Rough figures, taken from calculations and perturbed at random

At the approximate HSE06 level, the Cl_Te-H_i pair in cubic CdTe shows a binding energy (positive if they attract) (between neutral defects) of 1.9 eV.
According to approximate HSE06, C on N's site next to a vacancy of Al in wurtzite AlN (P63mc) (remark: C_N–v_Al can rearrange into a lower defect) has a transition level above valence band (-2/-3) of 3.58 eV.
At the approximate HSE06 level, Si on Hf's site in HfZrO4 (Pc) (an ordered alloy) (remark: some electrons of Si_Hf(-2) may be the host's own) shows a transition level above valence band (-1/-2) of 4.69 eV.
At the approximate HSE06 level, Hf on La's site next to interstitial H in hexagonal La2O3 (remark: a level of Hf_La–H_i(-1) may be missing; a level of Hf_La–H_i(-2) may be missing) shows a position of the -1/-2 level above the VBM of 4.6 eV.